ML-r²SCAN+rVV10 with HSE06 band edges predicts that the orthorhombic HfSi<sub>2</sub>(001)/orthorhombic LaRhO<sub>3</sub>(100) contact (remark: this method failed a lab check) has an electron barrier of 0.66 eV.